Machine-learning estimates, not calculations

formula  space group  case  method  remark  result
HfZrO4  Pc  nearest-neighbour pair of the Ga_Hf substitutional defect and one Ag atom in place of a host Zr atom, an ordered alloy  ML-predicted HSE06  shallow levels aren't counted  transition level for -2/-3 relative to the VBM 1.87 eV
h-BN  -  H_i defect and the Ca_B substitutional defect side by side  ML-estimated HSE06  -  binding energy (positive if they attract) (Fermi level at the valence band's top) 1.21 eV
β-Si3N4  P63/m  Cd on Si's site next to a vacancy of Si  ML-predicted HSE06  -  binding energy (positive if they attract) (Cd_Si(-1) + v_Si(0) → Cd_Si–v_Si(-1)) 1.73 eV
wurtzite AlN  -  nearest-neighbor pair of a Cr interstitial and a W atom occupying an Al site  ML-HSE06  -  association energy for W_Al(+1) + Cr_i(0) → W_Al–Cr_i(+1) 1.37 eV
GaSb  F-43m  vanadium migration by the interstitial mechanism, zinc-blende, charge +1  surrogate DFT-r2SCAN  -  migration barrier 0.9 eV
monoclinic ZrO2  P21/c  Ca_Zr-Cu_i pair  ML-HSE06  -  reaction energy gain for Ca_Zr(-2) + Cu_i(-1) → Ca_Zr–Cu_i(-3) 0.09 eV
zircon-type HfSiO4  -  Sb_Hf-Sn_Si pair  ML-HSE06  -  binding energy of the complex formed via Sb_Hf(-1) + Sn_Si(-2) → Sb_Hf–Sn_Si(-3) 0.06 eV
fluorite CeO2  -  interstitial Co beside In substituting for Ce  ML-predicted HSE06  -  association energy for In_Ce(0) + Co_i(+3) → In_Ce–Co_i(+3) 1.21 eV